Surrogate-model predictions

- ordered zinc-blende In$_{0.5}$Ga$_{0.5}$As, vacancy-mediated F diffusion on the As sublattice, charge state +1: surrogate r2SCAN migration barrier 2.37 eV
- monoclinic hafnium oxide, Lu$_{Hf}$-O$_{i}$ associate: ML-estimated HSE06 (remark: shallow levels aren't counted) double donor level (+/2+) below E$_c$ 5.43 eV
- wurtzite AlN (space group P63mc), Ga on Al's site next to Mn on Al's site: estimated HSE06 pairing energy ((Ga$_{Al}$-Mn$_{Al}$)$^{2+}$ formed from Ga$_{Al}^{0}$ + Mn$_{Al}^{2+}$, positive means attraction) -0.01 eV
- monoclinic zirconia (space group P2$_1$/c), Cu$_{i}$-Na$_{i}$ associate: ML-estimated HSE06 pairing energy ((Cu$_{i}$-Na$_{i}$)$^{4+}$ formed from Cu$_{i}^{3+}$ + Na$_{i}^{+}$, positive means attraction) -0.28 eV
- A-lanthanum oxide, Zr$_{La}$-Fe$_{i}$ associate: surrogate HSE06 pairing energy (E$_F$ at midgap, positive means attraction) 0.31 eV
- gallium antimonide, P$_{Ga}$-Sr$_{Ga}$ associate: ML-predicted HSE06 pairing energy ((P$_{Ga}$-Sr$_{Ga}$)$^{-}$ formed from P$_{Ga}^{0}$ + Sr$_{Ga}^{-}$, positive means attraction) 0.33 eV
- BN (space group F-43m), Y on B's site next to a vacancy of N: ML-predicted HSE06 pairing energy ((Y$_{B}$-Vac$_{N}$)$^{+}$ formed from Y$_{B}^{0}$ + Vac$_{N}^{+}$, positive means attraction) 2.81 eV
- gallium arsenide, Ca$_{Ga}$-Te$_{As}$ associate: ML-predicted HSE06 pairing energy (neutral pair from neutral constituents, positive means attraction) 1.78 eV